Sn(100) in contact with Y2O3(110); ML-r²SCAN+rVV10 with HSE06 band edges; electron barrier: 2.09 eV
Al1 Ba3 Sb3 in Pnma, (121) surface plane, from the bulk band edges; ML-r²SCAN+rVV10; ionization potential: 3.31 eV
I4/mcm Ba3SiO5(001)/C2221 Y3TaO7(010) heterostructure, lattice match 2; ML-r²SCAN+rVV10 with HSE06 band edges; valence offset (film less substrate): 1.11 eV
Al1 Si2 Zr1 in P-31m, (2-1-12) surface plane; ML-DFT (r2SCAN); work function: 4.19 eV